| Compound | Symmetry | System | Functional | Remark | Result |
|---|---|---|---|---|---|
| Ag<sub>2</sub>MgSiSe<sub>4</sub> | #31 | antisite Ag on the Mg sublattice (Ag<sub>Mg</sub>), defect formation energy minimized over growth conditions | ML-r2SCAN with HSE06 band edges | further charges may be stable | midgap formation energy -0.19 eV |
| Cs4BiSb3 | P-1 | - | ML-r2SCAN+rVV10 | - | direction-averaged phonon thermal conductivity of the isotopically pure crystal at 300 K from the Boltzmann transport equation with r2SCAN 0.320 W/(m·K) |
| a-Ge<sub>45</sub>S<sub>43</sub>Ga<sub>12</sub> | - | - | ML-r2SCAN+D3 | a learned potential made the glass | formation energy -0.22 eV per atom |
| K<sub>0.5</sub>Na<sub>0.5</sub>Ta<sub>0.75</sub>Sb<sub>0.25</sub>O<sub>3</sub>/Sr<sub>0.5</sub>Ba<sub>0.5</sub>TiO<sub>3</sub>, pseudomorphic on BaSnO<sub>3</sub>(001) | - | - | an ML model of a dielectric-dependent hybrid + spin-orbit coupling | this method failed a lab check | valence band offset (K<sub>0.5</sub>Na<sub>0.5</sub>Ta<sub>0.75</sub>Sb<sub>0.25</sub>O<sub>3</sub> relative to Ba<sub>0.5</sub>Sr<sub>0.5</sub>TiO<sub>3</sub>) -0.47 eV |
| ThMgZr2Ni2 | P4/mmm | - | ML-r2SCAN | - | shear modulus of elasticity 38.6 GPa |
| Lu<sub>2</sub>Ni<sub>3</sub>P<sub>4</sub> | #115 | - | ML-r2SCAN | - | shear modulus of elasticity 80 GPa |
| Hf<sub>3</sub>Al<sub>3</sub>C<sub>5</sub> (0001) [P6<sub>3</sub>/mmc] grown on Zr (10-11) [P6<sub>3</sub>/mmc] | - | - | ML-r2SCAN+rVV10 | this method failed a lab check | W<sub>sep</sub> 3.35 J m⁻² |
| ZrO<sub>2</sub> with a crystalline Hf<sub>3</sub>Ti overlayer, with 4.5 O/nm² at the interface | - | - | ML-r2SCAN | a learned potential made the glass | work per unit area to separate the interface without relaxation 3.98 J m⁻² |